Approximate values from a learned model for possibly hypothetical materials (not simulated directly):

Calculations on a (001)-oriented surface of orthorhombic SrCuO2 with ML-r²SCAN yield a surface energy of 0.8 J/m2.
With ML-r²SCAN, we obtain for ordered Zn0.75Cd0.25O in #8 a mean lattice thermal conductivity with one isotope of each element at 300 K by the Boltzmann equation in r2SCAN of 14 W/(m K).
With ML-r²SCAN with HSE06 band edges, we obtain for ZrRuSi deposited on Ge (100) (remark: this method failed a lab check) an electron barrier of 0.5 eV.
Calculations on NaMg(HSbO4)F in #62 with ML-HSE yield an electronic permittivity of 2.7.
Calculations on Sn and Mg on each other's sites in Mg2SnO4 in P42/ncm (charge: 0) with ML-r²SCAN yield an energy to exchange two nearby atoms of 1.3 eV.
Calculations on an InGaN (In content 25%)/AlGaN (Al content 62.5%) heterostructure, pseudomorphic on Mg0.25Zn0.75O(0001) with ML-HSE06+SOC (remark: this method failed a lab check) yield a hole barrier from the first layer into the second of 0.5 eV.
With ML-r²SCAN+rVV10, we obtain for potassium silver sulfide (K3AgS2) in #167 (300 K) an isotopically pure lattice thermal conductivity of 1.7 W/(m K).
Calculations on actinium sulfide (Ac2S3) in #227 with ML-r²SCAN yield an electronic permittivity by r2SCAN of 4.7.
With ML-r²SCAN with HSE06 band edges, we obtain for C at the As position in Al5As3S3 in #25 (in the growth environment that most promotes this defect) (remark: further charges may be stable) a formation energy with Fermi level in mid gap of 1.1 eV.
With ML-HSE, we obtain for bismuth palladium hafnium selenide (Bi2PdHfSe6) in #4 an electronic permittivity of 13.
With ML-r²SCAN+rVV10, we obtain for Rb4PoSe in #123 a mean electron mass of 0.3 m_e.
Calculations on the (301) surface of SrZnO2 in Pnma (from the bulk band edges) with ML-r²SCAN yield an ionization energy of 5.1 eV.
With ML-r²SCAN, we obtain for Ba2LaYPa4 in Pmm2 a predicted band gap of 0.0 eV.
With ML-r²SCAN, we obtain for TiNi deposited on CdSe (0001) an interface energy of -0.2 J/m².
Calculations on the La-Mg-Ir-Rh compound LaMg2Ir6Rh5 in #2 with ML-r²SCAN yield a plasma frequency of 3.3 eV.
With ML-r²SCAN, we obtain for amorphous Si75Y13Al12 oxide (remark: a learned potential made the glass) a formation energy of -3.0 eV/atom.